# Properties predicted by machine learning

1. TaZrSi (P2/m): ML-r²SCAN bulk modulus 170 GPa
2. Ca2SiO4 (P21/c): ML-r²SCAN mean linear CTE at 300 K 11.4 ×10⁻⁶ K⁻¹